Estimates, from a fitted model

# ML-estimated bulk modulus [GPa]; ML-estimated formation energy [eV/atom]
GeRuS4 = 50.1 -0.50
Eu2Hf2O7 = 180 -3.71
LiLa(TiN2)2 = 136 -1.55
CaP2 = 50 -0.87
TeNi3 = 132 -0.17
MgI = 25.5 -0.97
SiC4N4 = 44.2 0.19
LaFe4As = 97 -0.34
TbBi3 = 54 -0.54
tetragonal CeSn2 (No. 139) = 59 -0.67
Sr2Ta3O9 = 162 -3.27
Be6Si2Ge3O16 = 139 -2.75
Fe1.5Mg0.5SiO4 = 139 -2.46
TiNbInC = 164 -0.63
Fdd2 Zr2Al2.88Ga0.12 = 113 -0.60
PrBiO3 = 87 -2.48